Surrogate-model predictions

I4/mmm In(001)/P6/mmm YB2(10-11) | ML-predicted r2SCAN+rVV10 | work of separation per unit area: 1.81 J/m²
P-43n Ag3PO4(110)/F-43m ZnTe(110) | ML-predicted r2SCAN+rVV10 | work of separation per unit area: 0.78 J/m²
Fd-3m ZrMo2(100)/I4/mcm Zr2Si(101) | ML-predicted r2SCAN+rVV10 | work of separation per unit area: 4.32 J/m²
P63/mmc AuSn(10-10) on Cmcm BaPd(010) | ML-predicted r2SCAN+rVV10 | work of separation per unit area: 1.53 J/m²
P6_3/mmc Zn(0001)/P6_3/mmc AuSn(10-11) | ML-predicted r2SCAN+rVV10 | work of separation per unit area: 1.43 J/m²
Pm-3m HoRh(110) on Pnma SrIn2O4(001) | ML-predicted r2SCAN+rVV10 (remark: this method failed a lab check: work of separation) | work of separation per unit area: 2.5 J/m²
Pa-3 PdSb2(100) on Pm-3m NbRh3(111) | ML-predicted r2SCAN+rVV10 | work of separation per unit area: 2.69 J/m²
P-6m2 MoP(0001) on R-3 La4Ti3O12(0001) | ML-predicted r2SCAN+rVV10 (remark: this method failed a lab check: work of separation) | work of separation per unit area: 1.87 J/m²
P6_3/mmc Re(10-11)/Pm-3n Mo3Ge(100) | ML-predicted r2SCAN+rVV10 | work of separation per unit area: 5.39 J/m²
P4/mmm TiAl(001) on R-3m KHoS2(10-14) | ML-predicted r2SCAN+rVV10 (remark: this method failed a lab check: work of separation) | work of separation per unit area: 1.81 J/m²
P4_12_12 SiO2(001)/R-3 BaSnF6(01-12) | ML-predicted r2SCAN+rVV10 | work of separation per unit area: 2.15 J/m²
R-3m MoB2(10-14)/Fm-3m Pd(100) | ML-predicted r2SCAN+rVV10 | work of separation per unit area: 4.13 J/m²
Cmcm ZrSi(010)/I4/mmm Y2BiO2(103) | ML-predicted r2SCAN+rVV10 | work of separation per unit area: 1.32 J/m²
P-6m2 WC(10-11)/Pbam Ru5Si3(110) | ML-predicted r2SCAN+rVV10 | work of separation per unit area: 5.02 J/m²
Fm-3m TaC(100) on R-3m RbSmSe2(0001) | ML-predicted r2SCAN+rVV10 (remark: this method failed a lab check: work of separation) | work of separation per unit area: 0.26 J/m²
P42/nmc Nb4O5(100) on P6/mmm NbB2(0001) | ML-predicted r2SCAN+rVV10 | work of separation per unit area: 3.84 J/m²
Pnma TiB(001) on Fm-3m ZrO2(110) | ML-predicted r2SCAN+rVV10 (remark: this method failed a lab check: work of separation) | work of separation per unit area: 2.38 J/m²
Pnma SrNbO3(010) on Fm-3m CaO(100) | ML-predicted r2SCAN+rVV10 (remark: this method failed a lab check: work of separation) | work of separation per unit area: 1.21 J/m²
Pm-3m YZn(111)/P-4m2 InGaSb2(100) [zincblende (110)] | ML-predicted r2SCAN+rVV10 (remark: this method failed a lab check: work of separation) | work of separation per unit area: 2.22 J/m²
Cmcm SnSe(010)/Cmc2_1 Sr2Nb2O7(010) | ML-predicted r2SCAN+rVV10 | work of separation per unit area: 0.39 J/m²
Cu3Au(111) on PbF2(111) (fluorite structure) | ML-predicted r2SCAN+rVV10 (remark: this method failed a lab check: a work of adhesion's change between two substrates) | interface separation energy: 0.78 J/m²
P63/mmc Ti2GaC(0001) on P4/nmm SnO(001) | ML-predicted r2SCAN+rVV10 (remark: this method failed a lab check: work of separation) | work of separation per unit area: 1.92 J/m²
Cmcm ScGe(111)/I4/mmm Pt2Si(112) | ML-predicted r2SCAN+rVV10 | work of separation per unit area: 2.52 J/m²
P4/mmm Ba2Nb5O9(001)/Pm-3m KZnF3(110) | ML-predicted r2SCAN+rVV10 (remark: this method failed a lab check: work of separation) | work of separation per unit area: 1.03 J/m²
Fm-3m Ca(110)/I4/m Ti4O5(101) | ML-predicted r2SCAN+rVV10 | work of separation per unit area: 1.96 J/m²
Fm-3m Pt(111) on Fm-3m Co2MnSn(100) | ML-predicted r2SCAN+rVV10 | work of separation per unit area: 4.73 J/m²
Pn-3m Ag2O(110)/P-3m1 HfS2(0001) | ML-predicted r2SCAN+rVV10 | work of separation per unit area: 0.73 J/m²
Cmcm Pd3Te2(110)/I4_1/a SrMoO4(101) | ML-predicted r2SCAN+rVV10 (remark: this method failed a lab check: work of separation) | work of separation per unit area: 0.48 J/m²
P63/mmc Ti2GaC(0001) on Im-3m K(110) | ML-predicted r2SCAN+rVV10 | work of separation per unit area: 0.95 J/m²
I-42d ZnGeAs2(110)/Fm-3m CaF2(110) | ML-predicted r2SCAN+rVV10 | work of separation per unit area: 0.59 J/m²
Cu3Au(111) on CoSi2(111) (fluorite structure) | ML-predicted r2SCAN+rVV10 (remark: this method has passed no lab check, and failed one on pairs that react) | interface separation energy: 2.84 J/m²
Pm-3m SrTl(111)/Fm-3m ThN(111) | ML-predicted r2SCAN+rVV10 | work of separation per unit area: 1.7 J/m²